Properties predicted by machine learning for known or invented materials

When the (010) surface of RbNaCdTe2 (space group Cmc21) is calculated with ML-r2SCAN+rVV10, the ionisation energy is 3.48 eV.

We ran ML-DFT-r2SCAN on a (111) slab of orthorhombic CaAgPO<sub>4</sub> (space group Cmcm, #63) and found that its ionisation energy is 5.32 eV.

We ran ML-r2SCAN+rVV10 on the (100) surface of Sr3Si7Sb14As14 (space group Pbam) and found that its ionisation energy is 4.48 eV.

We ran ML-DFT-r2SCAN on the (21-1) surface of La2(TiN2)3 (space group C2/c) and found that its ionisation energy is 4.05 eV.

When a (010) slab of monoclinic Si<sub>2</sub>GeF<sub>12</sub> (space group P2<sub>1</sub>/c, #14) is calculated with ML-r2SCAN+rVV10, the ionisation energy is 10.27 eV.

When a (0001) slab of trigonal BaTiTeO<sub>6</sub> (space group P312, #149) is calculated with ML-DFT-r2SCAN, the ionisation energy is 4.58 eV.

We ran ML-DFT-r2SCAN on a (01-14) slab of trigonal beryllium silicon nitride (space group P3m1, #156) and found that its ionisation energy is 5.77 eV.

We ran ML-DFT-r2SCAN on a (110) slab of tetragonal Y<sub>7</sub>RhV<sub>8</sub>O<sub>32</sub> (space group I-4, #82) and found that its ionisation energy is 5.90 eV.

When a (100) slab of triclinic ordered Ba<sub>0.6</sub>Ca<sub>0.4</sub>O (space group P1, #1) is calculated with ML-DFT-r2SCAN, the ionisation energy is 3.14 eV.

When a (210) slab of cubic CaSc<sub>2</sub>Se<sub>4</sub> (space group Fd-3m, #227) is calculated with ML-DFT-r2SCAN, the ionisation energy is 5.43 eV.

When a (010) slab of orthorhombic BaZnOSe (space group Cmcm, #63) is calculated with ML-r2SCAN+rVV10, the ionisation energy is 5.72 eV.

We ran ML-DFT-r2SCAN on the (101) surface of Na4UCr4O16 (space group I41/a) and found that its ionisation energy is 5.58 eV.

When a (130) slab of orthorhombic CsMoTcO<sub>7</sub> (space group Cmc2<sub>1</sub>, #36) is calculated with ML-r2SCAN+U, the ionisation energy is 7.28 eV.

When a (11-1) slab of monoclinic Li<sub>4</sub>Ga<sub>2</sub>O<sub>5</sub> (space group C2/c, #15) is calculated with ML-DFT-r2SCAN, the ionisation energy is 5.51 eV.

We ran ML-DFT-r2SCAN on the (010) surface of (OF2)(PF5) (space group Pmn21) and found that its ionisation energy is 9.89 eV.

We ran ML-r2SCAN+rVV10 on a (101) slab of tetragonal calcium monosulfide (space group P4/ncc, #130) and found that its ionisation energy is 5.02 eV.

We ran ML-DFT-r2SCAN on a (10-1) slab of triclinic lithium triniobate (space group P1, #1) and found that its ionisation energy is 7.69 eV.

When a (021) slab of orthorhombic Li<sub>5</sub>BiO (space group P2<sub>1</sub>2<sub>1</sub>2<sub>1</sub>, #19) is calculated with ML-DFT-r2SCAN, the ionisation energy is 3.08 eV.

We ran ML-r2SCAN+rVV10 on a (0001) slab of rhombohedral calcium nitride chloride (space group R-3m, #166) and found that its ionisation energy is 5.34 eV.

We ran ML-DFT-r2SCAN on a (201) slab of monoclinic yttrium diselenide (space group C2/m, #12) and found that its ionisation energy is 5.63 eV.

When a (001) slab of tetragonal Sr<sub>2</sub>MgGe<sub>2</sub>O<sub>7</sub> (space group P-42<sub>1</sub>m, #113) is calculated with ML-r2SCAN+rVV10, the ionisation energy is 3.73 eV.

We ran ML-r2SCAN+rVV10 on a (100) slab of cubic NaYOsH<sub>6</sub> (space group F-43m, #216) and found that its ionisation energy is 4.51 eV.

We ran ML-r2SCAN+U+rVV10 on a (11-20) slab of hexagonal NiN<sub>2</sub>O<sub>6</sub> (space group P-62m, #189) and found that its ionisation energy is 7.55 eV.

We ran ML-r2SCAN+U on a (100) slab of orthorhombic MgCoFeO<sub>4</sub> (space group C222<sub>1</sub>, #20) and found that its ionisation energy is 5.81 eV.